## Ta4LiSe8(10-12) slab (No. 194)
an ML model of the study of adsorption in HSE06+D4 (starting from r2SCAN's structures) results
adsorption energy of O by HSE06+D4: -0.81 eV

## MgTi2C3(131) slab (No. 12)
an ML model of the study of adsorption in HSE06+D4 (starting from r2SCAN's structures) results
adsorption energy of H by HSE06+D4: -1.52 eV

## AlB3C3(10-1) slab (No. 14)
ML-RPBE results
adsorption energy of N by RPBE: 0.24 eV

## MnPd4Zn3 (R-3m), (01-18) surface
ML-RPBE results
adsorption energy of H by RPBE: -0.20 eV

## BiSnPt2Sr(011) slab (No. 11)
an ML model of the study of adsorption in HSE06 (starting from r2SCAN's structures) results
adsorption energy of H by HSE06: -0.32 eV

## Be3BaO4(0001) slab (No. 190)
ML-r2SCAN results
adsorption energy of O by r2SCAN: 1.41 eV

## ordered Hf0.5Zr0.5Se2(10-1) slab (No. 15)
an ML model of the study of adsorption in HSE06+D4 (starting from r2SCAN's structures) results
adsorption energy of H2O by HSE06+D4: -0.93 eV

## Ni2SiO4 (I41/amd), (112) surface
ML-r2SCAN results
adsorption energy of H by r2SCAN: -0.96 eV